ML estimates for real and hypothetical materials

Formula; Symmetry; Method; Remark; Result
Li2MgTiS4; No. 31; ML-DFT (r2SCAN); -; static ε_r 7.6
amorphous Si66Y18Sr16 oxide; -; ML-r²SCAN+rVV10; a learned potential made the glass; per-atom formation energy -3.22 eV per atom